Estimates, from a fitted model

Columns: ML-estimated energy gap [eV]; ML-estimated θ_D [kelvin]
Cr7Li4O14Rb3 is 2.84 538
Nd2Mo3O12 is 3.71 316
Cs0.7Li0.3F is 9.66 200
Na0.92Nb2Au0.08SeS10 is 1.55 231
K1.84Cs0.16HgCl4 is 3.85 133
Cd0.4Cs2Hg5.6S7 is 1.68 148
Nd2Te3H12 is 2.29 244
BaBi2S4 is 1.32 188
Tl6Hg3Mo2Se10 is 1.35 114
Ti2IrO6 is 0.94 549
ordered CsCuI1.5Br1.5 is 1.37 117
NaSrBiS3 is 1.55 236
BiGd0.7Nd0.3O8V2 is 2.73 339
NaCuBO3 (P-1) is 2.19 409
Tm(CsO)3 is 3.58 168
EuBr2 is 3.53 162